Values estimated by a neural network for known or invented materials:

Calculations on CdPbGeO5 (C2/c) with ML-r2SCAN shifted to the HSE06 gap yield a direct absorption at 589 nm of 0.0 per μm.

Calculations on manganese silicon nitride (MnSiN₂) (Pbcm) with ML-r2SCAN shifted to the HSE06 gap yield an efficiency of an ideal solar cell 0.5 μm thick by direct absorption of 1.5 %.

Calculations on Li vacancy in LiZn2GaSe4 (I-42m) (in the growth that favours it most) with ML-r2SCAN with HSE06 band edges (remark: further charges may be stable) yield a formation energy with Fermi level at valence band top (charge -1) of 1.54 eV.

With ML-HSE06 + spin-orbit coupling, we obtain for In0.5625Ga0.4375As0.6875Sb0.3125/In0.1875Al0.8125Sb on InP(001) an estimated first layer's gap of 0.315 eV.

Calculations on CuAu(101) on B-ended Mo2B(001) (CuAl2 structure) with ML-r2SCAN+rVV10 (remark: this method failed a lab check) yield a work of adhesion (at most twice the metal's surface energy) of 2.85 J/m².

With ML-r2SCAN, we obtain for Mg4TiGa2HgO10 (C2/c) a zero point energy of 68.8 meV/atom.

With ML-r2SCAN, we obtain for the calcium platinum sulfide Ca₆PtS₈ (P1) a vibrational free energy (600 K) of -125 meV/atom.

With ML-r2SCAN+rVV10, we obtain for MgO₂S₂SnSr₂ (P1) (T/K = 300) a median free path (heat carriers) of 21.7 nm.

With ML-r2SCAN, we obtain for the barium radium titanium oxide BaRa₂Ti₂O₇ (I4/mmm) a hole density of states mass of 5.0 m_e.

Calculations on the cerium hafnium nitride CeHf₇N₄ (Pm) with ML-PBEsol yield a lead of parallel spins over the best other order of -2 meV per magnetic atom.

Calculations on Ca2BaAs2 (Cmc21) (at 300 K) with ML-r2SCAN+rVV10 yield a lattice thermal conductivity in 100 nm grains of 1.21 W/(m K).

Calculations on Hf4NiC2 (Cmcm) with ML-r2SCAN yield a resistivity times mean free path along best axis of 10.7 ×10⁻¹⁶ Ω m².

With ML-r2SCAN, we obtain for BaYNi₄Sn₂ intermetallic (P6̄m2) a states at the Fermi level of 0.658 per eV per atom.

With ML-r2SCAN, we obtain for Ta₃Mo₂ intermetallic (I4/mmm) a Debye temperature of 276 K.

Calculations on the barium thallium tantalum oxide Ba₂TlTaO₆ (Fm3̄m) with ML-r2SCAN + spin-orbit coupling yield a conduction spin splitting coefficient α of 0.0000 eV Å.

Calculations on CsH₃Na₂O₃ (P2₁/m) with ML-r2SCAN yield an electron density of states mass of 0.44 m_e.